Surrogate-model predictions

Formula & Theory & Remark & Ideal work of separation [J/m2] \\
\hline
TiSi2(010) [Fddd]/Li(100) [Im-3m] junction & ML-r²SCAN+rVV10 & - & 1.89 \\
Immm CsO(011) on P42/mmc PtS(001) & ML-r²SCAN+rVV10 & - & 0.41 \\
Pm-3m Cu3Au(111) on P-3m1 CaMg2As2(0001) & ML-r²SCAN+rVV10 & this method failed a lab check: work of separation & 1.4 \\
Pt(111) on Zr-ended Zr2SnC(0001) (211 MAX structure) & ML-r²SCAN+rVV10 & this method has passed no lab check, and failed one on pairs that react & 5.93 \\